Rough figures, taken from calculations and perturbed at random

Crystal; Symmetry; System; Functional; Remark; Result
wurtzite AlN; P63mc; Si-on-Al substitution in the first coordination shell of a single B atom replacing Al; approximate HSE06; -; equilibrium binding energy at the conduction band's bottom 0.71 eV
4H-SiC; -; complex of Ge in place of one Si atom and interstitial C; approximate HSE06; -; (0/-1) level measured from the valence band maximum 2.57 eV
La2O3; -; interstitial Fe atoms in charge state +1, hexagonal, unpaired electrons: 3; approximate r2SCAN; -; migration barrier (within the (0 0 1) plane) 0.6 eV
polar orthorhombic HfO2; -; Si on the Hf sublattice next to one Al atom in place of a host Hf atom; approximate HSE06; the host may rearrange around Al_Hf–Si_Hf(+1); (+1/0) level measured from the valence band maximum 0.89 eV
zinc-blende InP; -; indium vacancy beside tin at an indium site; approximate HSE06; Sn_In–v_In can rearrange into a lower defect; transition level below conduction band (-1/-2) 0.6 eV
monoclinic ZrO2; -; single Al atom replacing Zr and N on the O sublattice side by side; approximate HSE06; the host may rearrange around Al_Zr–N_O(0); energy of the 0/-2 transition above the valence band top 1.63 eV
TiO2; I41/amd; N migration by the interstitial mechanism, anatase, charge +3; approximate HSE06; -; migration energy (in all three dimensions) 1.94 eV
cassiterite (SnO2); -; In on Sn's site next to Nb on Sn's site; approximate HSE06; -; ε(+1/0) referenced to the valence band edge 0.62 eV
fcc Al; -; Ge on the Al site paired with a Al vacancy; approximate r2SCAN; -; migration enthalpy (in all three dimensions) 0.53 eV
zinc-blende ZnTe; -; Al_Zn-V_Te pair; approximate HSE06; "Al_Zn–v_Te can rearrange into a lower defect; v_Te can rearrange into a lower defect"; binding energy of the +1 complex -0.03 eV
GeO2; P3121; Si(i)^+4, α-quartz; approximate r2SCAN; The lowest form's or the saddle's largest moves, in the smaller cell and then in HSE06, add up to over 0.8 Å, so HSE06's value is less sure; migration barrier (along [0 0 1]) 1.94 eV
SrTiO3; I4/mcm; interstitial Cu in the +1 charge state, tetragonal; approximate HSE06; -; rate-limiting migration barrier (in all three dimensions) 1.3 eV